Rough figures, taken from calculations and perturbed at random

| compound | space group | system | theory | remark | result |
|---|---|---|---|---|---|
| wurtzite ZnO | P63mc | complex of F in place of one O atom and an In atom occupying a Zn site | approximate HSE06 | - | charge transition level (+2/0) below the conduction band minimum 0.26 eV |
| cubic BAs | - | one Si atom in place of a host As atom and the B monovacancy side by side | approximate HSE06 | - | -1/-2 transition level relative to the CBM (downward) 1.18 eV |
| monoclinic ZrO2 | - | O vacancy beside substitutional N on the O sublattice | approximate HSE06 | at or just beyond a band edge in HSE06 | depth of the -1/-2 level below the CBM -0.18 eV |
| wurtzite BeO | - | vacancy on the O site | approximate HSE06 | - | energy of the +2/+1 transition below the conduction band bottom 5.08 eV |